Estimated by a model fitted to DFT

Compound & Method & Ideal work of separation [J m⁻²] \\
\hline
KSmS₂(0001) (R3̄m)/Ag₂BaSnS₄(010) (I222) junction & surrogate r2SCAN+rVV10 & 0.3 \\
LaZn₅(101̄0) (P6/mmm)/Y₃Ge₅(010) (Fdd2) junction & surrogate r2SCAN+rVV10 & 1.96 \\